Values estimated by a neural network.

According to ML-DFT (r2SCAN), SrTeSO₃ (P2₁/c, No. 14) has an IIR of the strongest band of 735 km/mol.

At the ML-r2SCAN with HSE06 band edges level, a Si vacancy in Gd₂Si₂O₇ (gadolinium disilicate) (P2₁/c, No. 14) (at the allowed chemical potentials that minimize its formation energy) (remark: further charges may be stable) shows a defect formation energy of the +1 charge state for EF at the valence band edge of 3.5 eV.

According to ML-r2SCAN+rVV10, GaNbB (P3₂12, No. 153) has a theoretical density of 7.6 g/cc.

At the ML-DFT (r2SCAN) level, VPaO₅ (P4/n, No. 85) (T = 300 K) shows a median heat-carrier speed of 2.5 km/s.